Estimated by a model fitted to DFT

ML-predicted HSE06 gives the Na interstitial and an interstitial Na atom on neighbouring sites in bulk hexagonal BN an association energy for Na_i(+1) + Na_i(+1) → Na_i–Na_i(+2) of -0.89 eV.

ML-HSE06 predicts that W on the B site paired with a Li interstitial in zinc-blende BAs has a neutral binding energy of 0.75 eV.

surrogate HSE06 predicts that a nearest-neighbor pair of a nitrogen atom at an interstitial site and arsenic in place of one hafnium atom in monoclinic HfO2 has a complex binding energy for total charge -2 of 1 eV.

ML-HSE06 predicts that Be on C's site next to interstitial Li in diamond (C) has a complex binding energy with E_F at the valence band's top of 2.08 eV.